Rough figures, taken from calculations and perturbed at random

{"formula": "Hf0.5Zr0.5O2 in hafnia's polar orthorhombic form, with Hf and Zr in alternate (001) planes", "case": "nearest-neighbor pair of N at an O site and substitutional F on the O sublattice", "xc": "approximate HSE06", "remark": "the host may rearrange around F_O–N_O(+6); F_O–N_O(+6) may not be converged; the host may rearrange around N_O(+5); N_O(+5) may not be converged", "fixed-charge binding energy for F_O(+1) + N_O(+5) → F_O–N_O(+6) [eV]": -1}
{"formula": "zircon-type HfSiO4", "case": "1NN complex of La occupying one Hf site with one Y atom in place of a host Hf atom", "xc": "approximate HSE06", "binding energy (positive if they attract) (La_Hf(-1) + Y_Hf(-1) → La_Hf–Y_Hf(-2)) [eV]": -0.12}
{"formula": "ZrSiO4", "sg": "I41/amd", "case": "migration of interstitial Br, zircon-type, charge -1", "xc": "approximate r2SCAN", "remark": "In r2SCAN a form with the displaced host atom further from the guest, or the host further rearranged, lies up to 1.1 eV below the lowest compact form", "migration energy (along [0 0 1]) [eV]": 0.04}
{"formula": "Y3Al5O12", "case": "Cl_O with a neighbouring V_O in the +1 charge state, garnet", "xc": "approximate r2SCAN", "remark": "At the highest saddle the closed shell isn't the lowest electronic state", "migration barrier (in all three dimensions) [eV]": 3.65}
{"formula": "bixbyite Sc2O3", "case": "F_O-N_O pair", "xc": "approximate HSE06", "+2/+1 level relative to the VBM [eV]": 1.82}
{"formula": "bixbyite In2O3", "case": "Ag_i [+1]", "xc": "approximate r2SCAN", "diffusion barrier (in all three dimensions) [eV]": 1.53}
{"formula": "monoclinic HfO2", "case": "Ca on the Hf sublattice adjacent to a single O vacancy", "xc": "approximate HSE06", "remark": "the host may rearrange around Ca_Hf(0)", "binding energy, neutral complex from neutral partners [eV]": 7.7}
{"formula": "low quartz (SiO2)", "case": "C_Si-V_O complex", "xc": "approximate HSE06", "remark": "C_Si–v_O(0) may not be converged; C_Si–v_O(0) has rearranged away from the named sites", "transition level above valence band (0/-1) [eV]": 6.85}
{"formula": "wurtzite GaN", "case": "empty Ga lattice site and Ge at a site normally held by Ga side by side", "xc": "approximate HSE06", "thermodynamic +1/0 level above the valence band [eV]": 1.06}
{"formula": "β-Ga2O3", "case": "1NN complex of the N-on-O substitution with the Li-on-Ga substitution", "xc": "approximate HSE06", "remark": "Li_Ga–N_O(+5) has rearranged away from the named sites; the host may rearrange around Li_Ga–N_O(+5); Li_Ga–N_O(+5) may not be converged", "distance of the +5/+3 level below the conduction band [eV]": 2.92}
{"formula": "zinc-blende ZnTe", "case": "Al on Zn's site next to N on Te's site", "xc": "approximate HSE06", "binding energy (positive if they attract) (between neutral defects) [eV]": 3.22}
{"formula": "SiC", "sg": "P63mc", "case": "Te_Si with a neighbouring V_Si [-2], 4H", "xc": "approximate HSE06", "activation energy for migration (within the (0 0 1) plane) [eV]": 4.91}
{"formula": "rutile GeO2", "sg": "P42/mnm", "case": "Ga_Ge-Si_Ge complex", "xc": "approximate HSE06", "complex binding energy, Ga_Ge(-1) + Si_Ge(0) → Ga_Ge–Si_Ge(-1) [eV]": -0.02}
{"formula": "bulk 2H-WSe2", "case": "complex of the V_W defect and substitutional Ta on the W site at nearest-neighbour separation", "xc": "approximate HSE06", "transition level above valence band (0/-1) [eV]": -0.48}
{"formula": "ZnO", "sg": "P63mc", "case": "Ge_int, q = +2, wurtzite", "xc": "approximate r2SCAN", "remark": "In r2SCAN a form with the displaced host atom further from the guest, or the host further rearranged, lies up to 0.3 eV below the lowest compact form", "hopping barrier for long-range diffusion (within the (0 0 1) plane) [eV]": 0.52}
{"formula": "α-Al2O3", "case": "Ca at a site normally held by Al paired with F on the O sublattice at nearest-neighbour distance", "xc": "approximate HSE06", "thermodynamic +1/0 level above the valence band [eV]": 0.78}